Machine-learning estimates for possibly hypothetical materials (not first-principles results)

Calculations on a dilute Hf solute in Re in P63/mmc with ML-r2SCAN yield a heat of solution with respect to the pure elemental solute of 0.28 eV. Calculations on NaInS$_{2}$ in R$\bar{3}$m with ML-r2SCAN+U and HSE06 yield an ε$_{s}$ of 13.3. Calculations on the Na$_{3}$PuV$_{2}$S$_{6}$(20$\bar{1}$) surface in C2/m with ML-r2SCAN+rVV10 yield an IP of 4.04 eV. Calculations on Sr2IrPt3As4 in P-4m2 with ML-r2SCAN yield a shear modulus of 31.3 GPa.